Values estimated by a neural network for materials that may not exist

indium phosphide (InP) (No. 216), Cd-for-In substitution (CdIn) | ML-hybrid DFT (HSE06) (remark: further charges may be stable) | (−/0) acceptor level above the valence band 0.1 eV
Mg3ZnO4 (Pmmm), N on O's site, in the growth that favours it most | ML-r2SCAN with HSE06 band edges (remark: further charges may be stable) | formation energy (EF = Eg/2) 2.5 eV